Output of a DFT surrogate for possibly hypothetical materials (not simulated directly)

Crystal & Space group & Method & Result \\
\hline
Ni₁₅CoGe₄ (nickel cobalt germanide) & P4/mmm, #123 & ML-r2SCAN, quasi-harmonic to first order & mean linear thermal expansion at 300 K by r2SCAN 11.8 10⁻⁶/K \\
Ca₃Bi₂O₇ (calcium bismuth oxide) & Cmc2₁, #36 & ML-r²SCAN & mean linear thermal expansion at 300 K 10.8 ppm/K \\